Take the ML-estimated bulk modulus of OsRh5 to be 308 GPa.

Caption: Y2GeCO7 unit cell. ML-estimated mean atomic volume: 11.6 Å³ per atom.

Re: ML-estimated elastic constant c13 of Ba0.4Sr0.6BrF
It's 30.7 GPa.

IIRC the ML-estimated band gap of Cu1.87Fe0.05O0.78N0.3 is around 1.7 eV.

We note that CsAgN2 has an ML-estimated highest phonon frequency of 50.5 THz.

Update: Cs3SnSe3 ML-estimated heat conductivity is 4.8 W m⁻¹ K⁻¹.

In contrast, LaSBr has an ML-estimated maximum zone-centre phonon frequency of 282 cm⁻¹.

Slide 4: O0.5Eu0.5Pb3 at a glance
ML-estimated Debye temperature θ_D: 129 K

At 300 K, YbP4AgO12 has an ML-estimated band gap of 3.00 eV.

In what follows, the ML-estimated work function of La0.88Dy0.12B6 is taken as 3.61 eV.

The ML-estimated mean atomic volume of Ti2Te2P0.94As0.06 is roughly 22.5 Å³ per atom.

Sample: EuRe2Sb2 (I4/mmm, no. 139). Known ML-estimated a lattice parameter: 7.17 Å.

The ML-estimated thermal expansion coefficient of Ti6CuSiC4 is close to 10.7 ppm/K.

The ML-estimated enthalpy of formation ΔH_f of W0.6Nb0.4S2 is -1.04 eV per atom (room temperature).

# ML-estimated highest phonon frequency of Cr2In6Hg3Se15: 298 cm-1

KInSe1.96S0.04 has an ML-estimated fundamental gap of approximately 2.52 eV.